Machine-learning estimates:

1. MgSiO3 (C2/c), at 300 K: ML-r2SCAN lattice thermal conductivity κ_pure of isotopically pure material 10.6 W/mK
2. Mg₃B₂N₄ (R-3m, rhombohedral), at a temperature of 300 K: ML-r2SCAN lattice thermal conductivity κ_pure of isotopically pure material 14.3 W/mK
3. Zn₃(BO₃)₂ (Pnnm, orthorhombic): ML-r2SCAN direction-averaged phonon thermal conductivity of the isotopically pure crystal at 300 K from the Boltzmann transport equation with r2SCAN 3.8 W/mK
4. Co₂Al₄O₉ (C2/m, monoclinic): ML-r2SCAN direction-averaged phonon thermal conductivity of the isotopically pure crystal at 300 K from the Boltzmann transport equation with r2SCAN 44 W/mK
5. CaCuO₂ (Cmcm, orthorhombic), at a temperature of 300 K: ML-r2SCAN lattice thermal conductivity κ_pure of isotopically pure material 7.9 W/mK
6. CdAl₂TiN₄ (Pmn2₁, orthorhombic), temperature: 300: ML-r2SCAN+rVV10 direction-averaged phonon thermal conductivity of the isotopically pure crystal at 300 K from the Boltzmann transport equation with r2SCAN 34 W/mK
7. BaGa4O7 (Pnma), temperature: 300: ML-r2SCAN direction-averaged phonon thermal conductivity of the isotopically pure crystal at 300 K from the Boltzmann transport equation with r2SCAN 1.23 W/mK
8. Mg4TeS3 (R3m), at 300 K: ML-r2SCAN+rVV10 lattice thermal conductivity κ_pure of isotopically pure material 11.9 W/mK